Rough figures, taken from calculations and perturbed at random

Q: What does approximate DFT-HSE06 give for Nb on W's site next to a vacancy of W in 2H-WSe2 (space group P63/mmc)?
A: The (-2/-3) triple acceptor level above the valence band is 1.45 eV.

Task: estimate the approximate DFT-HSE06 result for interstitial Ru diffusion in hexagonal BN (space group P63/mmc) (q=+1, unpaired electrons: 1) (remark: If the spin changes on the way, to 3 unpaired electrons, the barrier in r2SCAN could be as low as 1.15 eV; If the spin changes on the way, to 3 unpaired electrons, the barrier in HSE06 could be as low as 1.23 eV).
Answer: ΔEm for migration in the (0 0 1) plane 1.66 eV

Task: estimate the approximate DFT-HSE06 result for a nearest-neighbor Ga_Mg–Ti_Mg pair in Mg1 O1.
Answer: binding energy Eb (EF at midgap, positive means attraction) -0.45 eV

Q: What does approximate DFT-r2SCAN give for interstitial Br diffusion in tetragonal SrTiO3 (space group I4/mcm) (q=-1) (remark: r2SCAN's barrier changed by +0.34 eV from the smaller supercell to the larger, so it may not be converged in the cell's size)?
A: The energy barrier for three-dimensional migration is 2.64 eV.

Q: What does approximate DFT-HSE06 give for a nearest-neighbor Zr_Al–H_i pair in Al1 N1 (remark: at or just beyond a band edge in HSE06)?
A: The (-1/-2) double acceptor level above the valence band is 5 eV.

Q: What does approximate DFT-HSE06 give for La on Hf's site next to a vacancy of O in HfZrO4 (space group Pc) (an ordered alloy)?
A: The binding energy Eb (EF at the CBM, positive means attraction) is 0.26 eV.

Task: estimate the approximate DFT-HSE06 result for a vacancy of O next to a vacancy of O in HfSiO4 (space group I41/amd).
Answer: binding energy Eb (V_O^0 + V_O^+2 -> (V_O–V_O)^+2, positive means attraction) 0.68 eV

Q: What does approximate DFT-HSE06 give for a nearest-neighbor Al_Si–O_N pair in sinoite (Si2N2O)?
A: The binding energy Eb (neutral pair from neutral constituents, positive means attraction) is 5.05 eV.